Formula & Space group & Functional & Slope of ln(magnetic moment) vs. ln(volume) \\
\hline
Sr2CoSi2O7 & P-421m, No. 113 & ML-r²SCAN+U & 0.01 \\
Y2Mg5V2Ga5 & P4/mmm, No. 123 & ML-r2SCAN & 0.96 \\